Surrogate-model predictions for real and hypothetical materials

O5 Sc2 Zr1 [I-4, no. 82], temp. 300 K by ML-r2SCAN -> isotope-pure lattice thermal conductivity (LTC) 4 W/(m K)
Ba3In2GeS4O4 [P21/c], at 300 K by ML-r2SCAN -> isotope-pure lattice thermal conductivity (LTC) 1.1 W/(m K)